Surrogate-model predictions

monoclinic Ir<sub>4</sub>Si<sub>5</sub>(001)/cubic ZnSe(100); ML-estimated r2SCAN+rVV10 (remark: this method failed a lab check: work of separation); interface separation energy: 1.4 J/m^2
Pbcn W2C(010) on Fm-3m Ca(111); ML-estimated r2SCAN+rVV10; interface separation energy: 3.04 J/m^2